Learned estimates of DFT results for possibly hypothetical materials (not calculations):

We ran ML-r2SCAN+rVV10 on Si0.47Nb0.38Sn0.08Zn0.07O2.12 glass (remark: a learned potential made the glass) and found that its mean nearest-neighbour bond distance is 1.818 Å.
When Si0.63Sr0.24B0.13O1.695 glass is calculated with ML-r2SCAN+rVV10 (remark: a learned potential made the glass), the mean nearest-neighbour bond distance is 1.946 Å.
When As21Se32Te47 glass is calculated with ML-r2SCAN+rVV10 (remark: a learned potential made the glass), the mean nearest-neighbour bond distance is 2.609 Å.
When amorphous Sb86La7P7 oxide is calculated with ML-r2SCAN+rVV10 (remark: a learned potential made the glass), the mean nearest-neighbour bond distance is 2.017 Å.
We ran ML-r2SCAN+rVV10 on SiAlZrOxNy glass (Si:Al:Zr = 60:22:18, O:N = 62:38) (remark: a learned potential made the glass) and found that its mean nearest-neighbour bond distance is 1.830 Å.
We ran ML-r2SCAN+rVV10 on Zr0.45Si0.35W0.2O2.2 glass (remark: a learned potential made the glass) and found that its mean nearest-neighbour bond distance is 1.922 Å.
When Si0.85Pb0.15O1.85 glass is calculated with ML-r2SCAN+rVV10 (remark: a learned potential made the glass), the mean nearest-neighbour bond distance is 1.779 Å.
When As10Ge16Se74 glass is calculated with ML-r2SCAN+rVV10 (remark: a learned potential made the glass), the mean nearest-neighbour bond distance is 2.387 Å.
When La0.44Al0.36Hf0.2O1.6 glass is calculated with ML-r2SCAN+rVV10 (remark: a learned potential made the glass), the mean nearest-neighbour bond distance is 2.228 Å.
We ran ML-r2SCAN+rVV10 on Ti0.72Al0.28O1.86 glass (remark: a learned potential made the glass) and found that its mean nearest-neighbour bond distance is 1.912 Å.
When a-(Al2O3)0.277(Y2O3)0.262(BaO)0.462 is calculated with ML-r2SCAN+rVV10 (remark: a learned potential made the glass), the mean nearest-neighbour bond distance is 2.337 Å.
When HfAlSiOxNy glass (Hf:Al:Si = 57:25:18, O:N = 50:50) is calculated with ML-r2SCAN+rVV10 (remark: a learned potential made the glass), the mean nearest-neighbour bond distance is 2.017 Å.